Machine-learning estimates, not calculations

## zinc-blende GaAs (F-43m), Cu on Ga's site next to interstitial F
estimated HSE06 results
binding energy (positive if they attract) (Cu_Ga(-1) + F_i(+1) → Cu_Ga–F_i(0)): 0.58 eV

## GaP, sodium incorporated on the gallium sublattice next to selenium incorporated on the phosphorus sublattice
surrogate HSE06 results
binding energy (positive if they attract) (Na_Ga(-2) + Se_P(+1) → Na_Ga–Se_P(-1)): 1.15 eV

## baddeleyite (ZrO2), magnesium incorporated on the zirconium sublattice next to tin incorporated on the zirconium sublattice
surrogate HSE06 results
binding energy (positive if they attract) (Mg_Zr(-2) + Sn_Zr(-2) → Mg_Zr–Sn_Zr(-4)): -0.41 eV

## alpha-quartz GeO2 (P3121), boron incorporated on the germanium sublattice next to strontium incorporated on the germanium sublattice
ML-HSE06 results
binding energy (positive if they attract) (B_Ge(0) + Sr_Ge(0) → B_Ge–Sr_Ge(0)): 2.11 eV

## β-Si3N4, gallium incorporated on the nitrogen sublattice next to tellurium incorporated on the nitrogen sublattice
surrogate HSE06 results
binding energy (positive if they attract) (between neutral defects): 2.19 eV

## quartz (SiO2) (P3221), iron incorporated on the silicon sublattice next to gallium incorporated on the silicon sublattice
surrogate HSE06 results
binding energy (positive if they attract) (between neutral defects): 1.02 eV

## monoclinic HfO2 (P21/c), Br on O's site next to interstitial Li
ML-HSE06 results
binding energy (positive if they attract) (Br_O(-1) + Li_i(+1) → Br_O–Li_i(0)): 0.63 eV

## alpha-Al2O3, silicon incorporated on the oxygen sublattice next to zinc incorporated on the aluminum sublattice
surrogate HSE06 results
binding energy (positive if they attract) (Si_O(+4) + Zn_Al(-1) → Si_O–Zn_Al(+3)): 3.18 eV

## diamond cubic Si (Fd-3m), Sb on Si's site next to interstitial Cr
surrogate HSE06 results
binding energy (positive if they attract) (Sb_Si(+1) + Cr_i(0) → Sb_Si–Cr_i(+1)): 0.08 eV

## bixbyite In2O3 (Ia-3), molybdenum incorporated on the indium sublattice next to an interstitial manganese atom
ML-predicted HSE06 results
binding energy (positive if they attract) (Mo_In(+2) + Mn_i(+1) → Mo_In–Mn_i(+3)): -0.34 eV

## cubic Y2O3, interstitial cobalt atom next to an interstitial nickel atom
surrogate HSE06 results
binding energy (positive if they attract) (Co_i(+2) + Ni_i(+2) → Co_i–Ni_i(+4)): -1.14 eV

## β-Ga2O3 (C2/m), Ca on Ga's site next to interstitial F
ML-estimated HSE06 results
binding energy (positive if they attract) (Ca_Ga(0) + F_i(0) → Ca_Ga–F_i(0)): 1.14 eV

## cuprite (Cu2O), potassium incorporated on the copper sublattice next to an interstitial nickel atom
ML-predicted HSE06 results
binding energy (positive if they attract) (K_Cu(0) + Ni_i(0) → K_Cu–Ni_i(0)): 0.14 eV